Machine-learning estimates, not calculations

| formula | theory | work of separation [J/m²] |
|---|---|---|
| P63/mmc Cd(0001) on Pm-3m BaNbO3(100) | estimated r2SCAN+rVV10 | 0.97 |